tetragonal C$_7$Cs$_3$In$_2$N$_7$S$_7$Sr in I$\bar{4}$2m, No. 121 by ML-r2SCAN → electron effective mass 1.71 m0